Estimates, from a fitted model

# ML-estimated enthalpy of formation [eV/atom]; ML-estimated volume per atom [Å^3]; ML-estimated temperature of fusion [K]
Al2Cu3B2O9 = -2.3 10.0 1578
Ni3 Re7 = -0.08 13.5 2328
Ca2NdCo2O6 = -2.6 12.2 1754
Ag2 Cr1 Se4 [Pnma] = -0.27 24 816
Cu1 Sb2 = -0.03 23 763
In4 Se12 Sn3 = -0.51 28 977
GdPt5 [P6/mmm] = -0.59 17.6 2235
Gd3 N8 Ti3 = -1.6 12.1 2028
C3 Ga4 = 0.16 12.7 1389
B6 Ho3 Mg3 Ru10 = -0.44 13.6 1775
Ga7 O12 Sc1 = -2.5 10.6 1884
Gd3Cu4 = -0.23 20 1027
Ge0.8Sn0.2 = 0.02 25 814
Au1 Pt1 = 0.03 15.8 1593
F4 Fe1 Li1 = -2.8 11.1 961
Ag2 Y1 [I4/mmm] = -0.29 21 1389
Pt1 Se1 = -0.32 21 1503
tantalum(IV) bromide (TaBr4) = -1.0 29 688
Er1 I1 S1 = -2.0 32 1699
Ta1 Zn6 = -0.09 15.3 1182
BaAlSnClO4 = -2.7 16.5 1721
LaCd2 = -0.37 27 1227
Co2 S1 = -0.32 12.2 1281
La3 Pt4 Sn4 = -1.0 23 1749
Al1 Br1 O1 = -2.5 18.4 1148
Er2Eu2TeO5 = -3.4 16.6 2086
In1 S2 = -0.58 22 1121
Er1 H4 Li1 = -0.57 9.3 1096
Ge2 Y3 = -0.9 25 2181
lithium chlorate (LiClO3) = -0.78 12.7 498
Mg2Ta2O7 = -3.1 11.6 1943
Rb2W2O7 = -2.3 15.4 1147